Machine-learning estimates, not calculations

The 0 state of Be interstitial in zinc-blende GaAs was studied in surrogate r2SCAN, where its migration barrier equals 0.75 eV. The Ag_Si-Ag_Si pair in diamond cubic Si [Fd-3m] was studied in ML-HSE06 (remark: shallow levels aren't counted), where its +1/0 thermodynamic level below the CBM equals 1.06 eV. Within estimated HSE06, I at a site normally held by O directly beside the Be-on-Si substitution in α-quartz SiO2 [P3221] (remark: shallow levels aren't counted) is found to have a +1/-1 charge-state transition energy above the VBM of 2.93 eV. I on O's site next to Lu on Hf's site in ferroelectric orthorhombic HfO2 was studied in surrogate HSE06, where its neutral binding energy equals 5.13 eV. Within ML-predicted r2SCAN, mobile interstitial Fe carrying total charge +1 in ZnSe (zinc-blende) is found to have a hopping barrier for long-range diffusion of 0.37 eV. Se occupying one O site next to S at a site normally held by O in α-Al2O3 was studied in ML-estimated HSE06, where its binding energy (attraction positive) for S_O(+1) + Se_O(+1) → S_O–Se_O(+2) equals 1.24 eV. La on the In sublattice and Si occupying one In site side by side in InGaZnO4 [P2/m] (an ordered alloy) was studied in surrogate HSE06, where its binding energy of the complex formed via La_In(0) + Si_In(+1) → La_In–Si_In(+1) equals 0.28 eV. Within ML-predicted HSE06, Al on Ti's site next to Se on O's site in anatase TiO2 (remark: shallow levels aren't counted) is found to have a transition level above valence band (+1/-1) of 2.09 eV. Within estimated r2SCAN, Se(O) diffusing via V(O) in the +2 charge state in GeO2 [P3121] (α-quartz) is found to have a migration enthalpy of 2.97 eV. The Si_Al-Co_i pair in wurtzite AlN [P63mc] was studied in ML-HSE06, where its binding energy when E_F lies at the valence band's top equals -1.4 eV. Within ML-predicted HSE06, the nearest-neighbour pair of an interstitial Na atom and an interstitial Li atom in β-Ga2O3 is found to have an association energy for Li_i(+1) + Na_i(+1) → Li_i–Na_i(+2) of -0.19 eV. The first-neighbour pair formed by the Nb_Ga substitutional defect and the Ca-on-Ga substitution in zinc-blende GaSb [F-43m] was studied in estimated HSE06 (remark: shallow levels aren't counted), where its transition level above valence band (0/-1) equals 0.04 eV. The Be_Hf-In_Zr pair in HfZrO4 [Pc] (an ordered alloy) was studied in ML-HSE06 (remark: shallow levels aren't counted), where its ε(0/-1) above the valence band maximum equals 1.05 eV. A F_C substitution paired with an In atom occupying a Si site in 4H-SiC was studied in ML-estimated HSE06, where its binding energy (positive if they attract) (F_C(+1) + In_Si(-1) → F_C–In_Si(0)) equals 1.76 eV. A vacant N site with Cu at an interstitial site as its nearest neighbour in hexagonal GaN was studied in surrogate HSE06 (remark: shallow levels aren't counted), where its energy of the +1/0 transition above the valence band top equals 2.36 eV. Interstitial C beside Cd in place of one Si atom in β-Si3N4 was studied in ML-estimated HSE06 (remark: shallow levels aren't counted), where its -2/-4 charge-state transition energy above the VBM equals 4.83 eV. The Sb-on-Zr substitution and a single Y atom replacing Zr side by side in monoclinic ZrO2 [P21/c] was studied in ML-estimated HSE06 (remark: shallow levels aren't counted), where its transition level above valence band (0/-2) equals 3.76 eV. As at a site normally held by C and the Ni interstitial side by side in diamond was studied in ML-estimated HSE06, where its association energy for As_C(0) + Ni_i(-1) → As_C–Ni_i(-1) equals 2.64 eV. Within ML-HSE06, the 1NN complex of Cu at an interstitial site with a single Lu atom replacing Ca in CaF2 [Fm-3m] is found to have a binding energy (positive if they attract) (between neutral defects) of 2.35 eV. Within estimated HSE06, substitutional O on the N sublattice beside substitutional Mn on the Si sublattice in sinoite (Si2N2O) is found to have a pair binding energy (Mn_Si(-1) + O_N(+1) → Mn_Si–O_N(0)) of 1.96 eV. The nearest-neighbour pair of a vacancy on the Ga sublattice and the Al-on-Ga substitution in CuAu-I ordered InGaAs2 [P-4m2] (an ordered alloy) was studied in surrogate HSE06, where its charge-neutral pair binding energy equals 0.05 eV. A nearest-neighbor pair of an extra, interstitial Cr atom and a N atom occupying an O site in bixbyite In2O3 was studied in ML-predicted HSE06, where its binding energy (positive if they attract) (between neutral defects) equals 1.69 eV. Within estimated HSE06, S at a site normally held by O with B occupying one Mg site as its nearest neighbour in rock-salt MgO (remark: shallow levels aren't counted) is found to have a transition level above valence band (0/-1) of 5.99 eV. Within ML-estimated HSE06, N substituting for O immediately neighbouring Cr at an interstitial site in hexagonal La2O3 (remark: shallow levels aren't counted) is found to have a depth of the 0/-1 level below the CBM of 1.36 eV.